Formula; Symmetry; System; Theory; Remark; Result
BaTi2Ga2O8; I4/mmm; (103) surface; ML-DFT-r2SCAN; -; ionization energy 6.6 eV
Rb₂NaTlF₆; P2₁/c; -; ML-r²SCAN+rVV10; -; mean electron effective mass 0.9 m_e
bilayer Pd₂HgSe₃; -; -; ML-r²SCAN+rVV10; this method failed a lab check; work of separation 0.52 J/m²
stannite Cu₂CdSnTe₄; -; Fe_{Sn} defect; ML-DFT-HSE06; further charges may be stable; transition level above valence band (0/-1) 0.0 eV
SrNb₄O₈; P1̄; -; ML-r²SCAN+U; -; hole mass 2.0 m_e
Y₂CdTe₄; Fd3̄m; -; ML-r²SCAN+rVV10; -; hole mass 0.6 m_e
Cu2MgGeTe4; I-42m; Ge migration by the vacancy mechanism, charge: 2, path: the easiest; ML-HSE06 on a learned potential's paths; -; migration barrier 1.2 eV
V₅CrIn₂; P4̄m2; -; ML-DFT-r2SCAN; -; formation energy 0.0 eV/atom
Cs₅Gd₂As₂Br₂Cl₆; P2₁/m; -; ML-r²SCAN+rVV10; -; mean electron effective mass 4 m_e
Cs2Mg10UBi2Se12S4; P2/c; -; ML-r²SCAN+rVV10; -; hole mass 7 m_e
LiPb(011̄2) on a RbN₃(100) substrate; -; -; ML-r²SCAN+rVV10 with HSE06 band edges; this method failed a lab check; electron barrier 1.8 eV
Rh₂Si deposited on CdSe(101̄0); -; -; ML-DFT-r2SCAN; -; interface energy 1.2 J/m²